Estimates, from a fitted model

Columns: ML-estimated volume per atom [Å³]; ML-estimated Debye temperature [kelvins]
GdGe4Si, 19.9 311
AlCu$_3$N, 11.4 351
MoF$_7$Na$_3$S$_2$O, 15.5 254
Y$_4$H$_9$AsO$_{13}$, 10.1 482
Fe$_3$W(ClO$_2$)$_3$, 17.3 270
As2BK3, 31 181
Y2Ge3N, 19.0 362
Li$_2$Al$_4$Sn$_3$O$_{12}$ (space group Aea2), 10.4 605